Values estimated by a neural network for materials that may not exist

BaCa3Te4 [P63/mmc] was studied in ML-r2SCAN+rVV10 shifted to the HSE06 gap, where its Abbe number equals 10. LuCr3F16 [Cm] was studied in ML-r2SCAN+U shifted to the HSE06 gap, where its Abbe number equals 17. SrBi4Ti4O15 [I4/mmm] was studied in ML-r2SCAN shifted to the HSE06 gap + spin-orbit coupling, where its Abbe number equals 16. monoclinic KHS₃ [#4] was studied in ML-r2SCAN shifted to the HSE06 gap, where its Abbe number equals 11. Within ML-r2SCAN shifted to the HSE06 gap, tetragonal calcium titanium trioxide (CaTiO₃) [#140] is found to have a Abbe number of 19. monoclinic Cs₂TlLaBr₆ [#14] was studied in ML-r2SCAN+rVV10 shifted to the HSE06 gap, where its Abbe number equals 27. Within ML-r2SCAN+rVV10 shifted to the HSE06 gap, C7H8ClNO3S [Cc] is found to have a Abbe number of 33. Within ML-r2SCAN+rVV10 shifted to the HSE06 gap, orthorhombic Ba(H₂AsO₂)₂ [#68] is found to have a Abbe number of 40. Within ML-r2SCAN shifted to the HSE06 gap, GdInWO6 [P-31c] is found to have a Abbe number of 24. Within ML-r2SCAN shifted to the HSE06 gap, orthorhombic MgAu₂Br₈ [#57] is found to have a Abbe number of 5.0. C12H12Cl2N2Zn [P21/m] was studied in ML-r2SCAN+rVV10 shifted to the HSE06 gap, where its Abbe number equals 25. Within ML-r2SCAN shifted to the HSE06 gap, cubic KBa₄As₃O₁₂ [#229] is found to have a Abbe number of 51.